Estimated by a model fitted to DFT

estimated HSE06 run on monoclinic HfO2, substitutional C on the Hf site and the K_Hf substitutional defect side by side (remark: shallow levels aren't counted) finished: position of the +1/0 level above the VBM = 0.98 eV
estimated HSE06 run on alpha-Al2O3, nearest-neighbor pair of an extra, interstitial Cl atom and Si substituting for Al (remark: shallow levels aren't counted) finished: ε(+2/+1) referenced to the valence band edge = 2.82 eV
ML-predicted HSE06 run on 4H-SiC, Sc at a site normally held by Si as a nearest neighbour of Cl substituting for Si finished: energy gain upon Cl_Si(+2) + Sc_Si(-1) → Cl_Si–Sc_Si(+1) = 1.26 eV
ML-predicted r2SCAN run on GaN [P63mc], Nb_Ga with a neighbouring V_Ga carrying total charge -1, wurtzite finished: activation energy for migration = 2.65 eV
ML-HSE06 run on β-Ga2O3, La_Ga-V_Ga pair (remark: shallow levels aren't counted) finished: 0/-1 thermodynamic level (from VBM) = 1.73 eV
ML-HSE06 run on bixbyite In2O3, I on O's site next to a vacancy of O finished: complex binding energy for total charge +2 = 0.19 eV
ML-estimated r2SCAN run on tetragonal ZrO2, interstitial Mg atoms, q = +2 finished: migration enthalpy = 2.06 eV